| Crystal | Space group | Functional | r2SCAN band gap without spin-orbit coupling [eV] |
|---|---|---|---|
| SrHfMg3CrN6 | P3 | ML-r2SCAN meta-GGA | 1.43 |